ML estimates (not first-principles results)

Task: estimate the ML model of a dielectric-dependent hybrid+SOC result for the SrTiO3/Bi0.5La0.5LuO3 heterojunction (substrate: Sr0.5Ca0.5Zr0.75Ti0.25O3(001)) (remark: this method failed a lab check).
Answer: electron barrier from the first layer into the second 1.22 eV

Task: estimate the ML model of a dielectric-dependent hybrid+SOC result for the LaLuO3/AgNb0.5Ta0.5O3 heterojunction (substrate: PbZr0.5Hf0.5O3(001)) (remark: this method failed a lab check).
Answer: electron barrier from the first layer into the second -3.60 eV

Q: What does an ML model of a dielectric-dependent hybrid+SOC give for the SrSnO3/KTaO3 heterojunction (substrate: PrScO3(001)) (remark: this method failed a lab check)?
A: The electron barrier from the first layer into the second is -0.18 eV.

Q: What does an ML model of a dielectric-dependent hybrid+SOC give for the β-Al1.25In0.25Ga0.5O3/β-Al1.25In0.5Ga0.25O3 heterojunction (substrate: β-Al0.75In0.25GaO3(−201)) (remark: this method failed a lab check)?
A: The electron barrier from the first layer into the second is -0.12 eV.

Q: What does an ML model of a dielectric-dependent hybrid+SOC give for BiInO3/KNb0.5Sb0.5O3 on Ba0.5Sr0.5Zr0.75Hf0.25O3(001) (remark: this method failed a lab check)?
A: The electron barrier from the first layer into the second is -0.29 eV.

Task: estimate the ML model of a dielectric-dependent hybrid+SOC result for the β-Ga2O3/β-Al1.25In0.5Ga0.25O3 heterojunction (substrate: β-In0.25Ga1.75O3(001)) (remark: this method failed a lab check).
Answer: electron barrier from the first layer into the second 0.52 eV

Task: estimate the ML model of a dielectric-dependent hybrid+SOC result for the β-Al0.5In0.25Ga1.25O3/β-Ga0.5Al1.5O3 heterojunction (substrate: β-Al0.75Ga1.25O3(−201)) (remark: this method failed a lab check).
Answer: electron barrier from the first layer into the second 1.01 eV

Task: estimate the ML model of a dielectric-dependent hybrid+SOC result for the β-Ga1.5In0.5O3/β-Ga1.25Al0.75O3 heterojunction (substrate: β-In0.25Ga1.75O3(010)) (remark: this method failed a lab check).
Answer: electron barrier from the first layer into the second 1.13 eV

Task: estimate the ML model of a dielectric-dependent hybrid+SOC result for the β-AlGa0.75In0.25O3/β-Al0.25In0.25Ga1.5O3 heterojunction (substrate: β-AlIn0.25Ga0.75O3(010)) (remark: this method failed a lab check).
Answer: electron barrier from the first layer into the second -0.64 eV

Task: estimate the ML model of a dielectric-dependent hybrid+SOC result for the Bi0.5Y0.5ScO3/BaHf0.25Zr0.75O3 heterojunction (substrate: LaScO3(001)) (remark: this method failed a lab check).
Answer: electron barrier from the first layer into the second -0.02 eV

Q: What does an ML model of a dielectric-dependent hybrid+SOC give for the β-Al0.25In0.5Ga1.25O3/β-In0.5Al1.5O3 heterojunction (substrate: β-Al1.25In0.25Ga0.5O3(001)) (remark: this method failed a lab check)?
A: The electron barrier from the first layer into the second is 1.03 eV.

Task: estimate the ML model of a dielectric-dependent hybrid+SOC result for the β-Ga1.75Al0.25O3/β-Al0.75In0.5Ga0.75O3 heterojunction (substrate: β-AlGaO3(010)) (remark: this method failed a lab check).
Answer: electron barrier from the first layer into the second -0.40 eV

Q: What does an ML model of a dielectric-dependent hybrid+SOC give for β-Al0.75In0.5Ga0.75O3/β-In0.5Ga1.5O3 on β-In0.25Ga1.75O3(010) (remark: this method failed a lab check)?
A: The electron barrier from the first layer into the second is -0.45 eV.

Q: What does an ML model of a dielectric-dependent hybrid+SOC give for the PbTi0.25Hf0.75O3/KNbO3 heterojunction (substrate: Ba0.5Sr0.5TiO3(001)) (remark: this method failed a lab check)?
A: The electron barrier from the first layer into the second is -1.07 eV.

Task: estimate the ML model of a dielectric-dependent hybrid+SOC result for β-Al0.5Ga1.5O3/β-Al1.25Ga0.75O3 on β-Ga2O3(−201) (remark: this method failed a lab check).
Answer: electron barrier from the first layer into the second 0.69 eV

Task: estimate the ML model of a dielectric-dependent hybrid+SOC result for the Ba0.5Ca0.5Hf0.25Ti0.75O3/SrSnO3 heterojunction (substrate: BiAl0.25Sc0.75O3(001)) (remark: this method failed a lab check).
Answer: electron barrier from the first layer into the second 0.21 eV

Task: estimate the ML model of a dielectric-dependent hybrid+SOC result for LaAlO3/NaSbO3 on NdScO3(001) (remark: this method failed a lab check).
Answer: electron barrier from the first layer into the second -2.94 eV

Q: What does an ML model of a dielectric-dependent hybrid+SOC give for the KNbO3/CaTi0.75Hf0.25O3 heterojunction (substrate: SrZr0.75Sn0.25O3(001)) (remark: this method failed a lab check)?
A: The electron barrier from the first layer into the second is 0.77 eV.

Task: estimate the ML model of a dielectric-dependent hybrid+SOC result for the SrTiO3/CaTiO3 heterojunction (substrate: K0.5Ag0.5Ta0.25Nb0.75O3(001)) (remark: this method failed a lab check).
Answer: electron barrier from the first layer into the second 0.13 eV

Task: estimate the ML model of a dielectric-dependent hybrid+SOC result for the Sr0.5Ba0.5TiO3/CaTi0.25Zr0.75O3 heterojunction (substrate: SrSnO3(001)) (remark: this method failed a lab check).
Answer: electron barrier from the first layer into the second 1.01 eV

Q: What does an ML model of a dielectric-dependent hybrid+SOC give for β-Al0.25Ga1.75O3/β-Ga2O3 on β-Al0.75In0.5Ga0.75O3(−201) (remark: this method failed a lab check)?
A: The electron barrier from the first layer into the second is -0.16 eV.

Task: estimate the ML model of a dielectric-dependent hybrid+SOC result for the AgNbO3/Ag0.5K0.5SbO3 heterojunction (substrate: GdScO3(001)) (remark: this method failed a lab check).
Answer: electron barrier from the first layer into the second -1.35 eV

Task: estimate the ML model of a dielectric-dependent hybrid+SOC result for Ba0.5Sr0.5HfO3/Ca0.5Pb0.5ZrO3 on NdScO3(001) (remark: this method failed a lab check).
Answer: electron barrier from the first layer into the second -0.15 eV

Task: estimate the ML model of a dielectric-dependent hybrid+SOC result for the PbTi0.75Hf0.25O3/LaLu0.25Al0.75O3 heterojunction (substrate: KTaO3(001)) (remark: this method failed a lab check).
Answer: electron barrier from the first layer into the second 2.80 eV

Q: What does an ML model of a dielectric-dependent hybrid+SOC give for the β-Ga0.5Al1.5O3/β-Al0.25In0.5Ga1.25O3 heterojunction (substrate: β-Al0.5In0.5GaO3(010)) (remark: this method failed a lab check)?
A: The electron barrier from the first layer into the second is -1.54 eV.

Q: What does an ML model of a dielectric-dependent hybrid+SOC give for the KTaO3/PbZrO3 heterojunction (substrate: NdScO3(001)) (remark: this method failed a lab check)?
A: The electron barrier from the first layer into the second is 0.51 eV.

Task: estimate the ML model of a dielectric-dependent hybrid+SOC result for the LaSc0.25Al0.75O3/AgNbO3 heterojunction (substrate: GdScO3(001)) (remark: this method failed a lab check).
Answer: electron barrier from the first layer into the second -2.95 eV

Task: estimate the ML model of a dielectric-dependent hybrid+SOC result for the CaSn0.25Zr0.75O3/LaSc0.5Al0.5O3 heterojunction (substrate: SrTiO3(001)) (remark: this method failed a lab check).
Answer: electron barrier from the first layer into the second 0.35 eV

Task: estimate the ML model of a dielectric-dependent hybrid+SOC result for the BiGaO3/PbTiO3 heterojunction (substrate: SrTiO3(001)) (remark: this method failed a lab check).
Answer: electron barrier from the first layer into the second -0.51 eV

Q: What does an ML model of a dielectric-dependent hybrid+SOC give for Sr0.5Pb0.5Zr0.25Ge0.75O3/PbTiO3 on PbSnO3(001) (remark: this method failed a lab check)?
A: The electron barrier from the first layer into the second is -0.77 eV.

Q: What does an ML model of a dielectric-dependent hybrid+SOC give for the NaNbO3/Ba0.5Sr0.5Sn0.75Ge0.25O3 heterojunction (substrate: AgNbO3(001)) (remark: this method failed a lab check)?
A: The electron barrier from the first layer into the second is -0.17 eV.

Task: estimate the ML model of a dielectric-dependent hybrid+SOC result for KTaO3/SrSnO3 on KTa0.5Nb0.5O3(001) (remark: this method failed a lab check).
Answer: electron barrier from the first layer into the second 0.29 eV